Learned estimates of DFT results for materials that may not exist (not calculations):

crystal	functional	remark	mass per unit volume [g/cc]
Te44Y29Hf27 glass	ML-r2SCAN+rVV10	a learned potential made the glass	7.53
amorphous In84Mg16 oxide	ML-r2SCAN+rVV10	a learned potential made the glass	6.46
amorphous Ge61Te24Se15	ML-r2SCAN+rVV10	a learned potential made the glass	5.25
amorphous Si25As7Te68	ML-r2SCAN+rVV10	a learned potential made the glass	4.64
amorphous La39Hf39Ba22 oxide	ML-r2SCAN+rVV10	a learned potential made the glass	7.00
amorphous Co60B40	ML-r²SCAN	a learned potential made the glass	7.74
Ti78Ag16Ge6 glass	ML-r2SCAN+rVV10	a learned potential made the glass	5.64
Hf0.81Si0.19O1.5N0.33 glass	ML-r2SCAN+rVV10	a learned potential made the glass	8.41